{"compound": "a-Te0.4Se0.3Ge0.17Sb0.13", "method": "ML-r2SCAN+D3", "remark": "a learned potential made the glass", "predicted bandgap energy with band tails omitted [eV]": 1.19}
{"compound": "a-Mg0.54Ge0.27Zn0.1Ta0.09Ox", "method": "ML-DFT-r2SCAN", "remark": "a learned potential made the glass", "predicted gap with tail states [eV]": 3.62}
{"compound": "a-Si0.66Ta0.17Y0.17Ox", "method": "ML-DFT-r2SCAN", "remark": "a learned potential made the glass", "predicted gap with tail states [eV]": 4.13}
{"compound": "a-Si0.3S0.29As0.21Ge0.2", "method": "ML-DFT-HSE06", "remark": "a learned potential made the glass", "predicted bandgap energy with band tails omitted [eV]": 1.96}
{"compound": "a-Ta0.4Si0.3Ti0.25Mg0.05Ox", "method": "ML-DFT-HSE06", "remark": "a learned potential made the glass", "predicted gap with tail states [eV]": 4.48}
{"compound": "a-Si0.59Sr0.24Mg0.17Ox", "method": "ML-DFT-r2SCAN", "remark": "a learned potential made the glass", "predicted gap with tail states [eV]": 4.36}
{"compound": "a-Si0.47Mg0.39Ta0.14Ox", "method": "ML-DFT-HSE06", "remark": "a learned potential made the glass", "predicted gap with tail states [eV]": 5.28}
{"compound": "amorphous Te71Sc29 oxynitride with 35% N", "method": "ML-DFT-r2SCAN", "remark": "a learned potential made the glass", "predicted gap with tail states [eV]": 1.93}
{"compound": "a-Sc0.6Ti0.27Si0.13Ox", "method": "ML-DFT-HSE06", "remark": "a learned potential made the glass", "predicted gap with tail states [eV]": 4.51}
{"compound": "amorphous silicon tantalum titanium oxynitride (Si0.71Ta0.17Ti0.12O1.064N0.68)", "method": "ML-DFT-r2SCAN", "remark": "a learned potential made the glass", "predicted gap with tail states [eV]": 2.06}
{"compound": "amorphous Sb oxide", "method": "ML-DFT-r2SCAN", "remark": "a learned potential made the glass", "predicted gap with tail states [eV]": 2.31}
{"compound": "a-S0.66Sb0.17Ga0.12Si0.05", "method": "ML-DFT-HSE06", "remark": "a learned potential made the glass", "predicted bandgap energy with band tails omitted [eV]": 2.35}